| crystal | symmetry | method | remark | result |
|---|---|---|---|---|
| β-Ga2O3/β-Al0.75In0.5Ga0.75O3 heterostructure on β-Al0.75In0.25GaO3(001) | - | an ML model of a dielectric-dependent hybrid+SOC | this method failed a lab check | valence band offset ΔEv (positive if lower in β-Al0.75In0.5Ga0.75O3) -0.1 eV |
| orthorhombic Sr2ZnSb2 | Ibam, no. 72 | ML-r²SCAN+rVV10 | - | modulus of elasticity in shear 23 GPa |
| amorphous La0.35Hf0.33Al0.32O0.666N0.666 | - | ML-r²SCAN+rVV10 | a learned potential made the glass | gravimetric density 6.7 g/cm³ |
| tetragonal Ca2Ag4AlSn3 | P-4m2, no. 115 | ML-r²SCAN | - | Drude plasma energy ħΩ_p 5.2 eV |